Learned estimates of DFT results (not first-principles results)

Mg3MnI3BrN3Cl (P-1)
functional: ML-r2SCAN+U+rVV10
shear modulus: 13 GPa

Sr₅GaAl₈ (R-3m, no. 166)
functional: ML-r2SCAN
shear modulus: 34 GPa

KLi11P4 (R-3m)
functional: ML-r2SCAN+rVV10
shear modulus: 30 GPa

Ta₄WFe (P4/mmm, no. 123)
functional: ML-r2SCAN
shear modulus: 83 GPa

LiBiSe2 (P41212)
functional: ML-r2SCAN+rVV10
shear modulus: 20 GPa

FeAlCrO₄ (C2/c, no. 15)
functional: ML-r2SCAN+U
shear modulus: 83 GPa

AuAsN2 (I-42d)
functional: ML-r2SCAN
shear modulus: 29 GPa

BaPd₂In (P6₃/mmc, no. 194)
functional: ML-r2SCAN
shear modulus: 21 GPa

MnV4Fe11 (Cmm2)
functional: ML-r2SCAN
shear modulus: 91 GPa

Sc₃Mg₂Ga₄ (C2/m, no. 12)
functional: ML-r2SCAN
shear modulus: 52 GPa

NdCo₂Ge₂ (I4/mmm, no. 139)
functional: ML-r2SCAN
shear modulus: 73 GPa

Sr₄PdCd₃ (P4/mmm, no. 123)
functional: ML-r2SCAN+rVV10
shear modulus: 16 GPa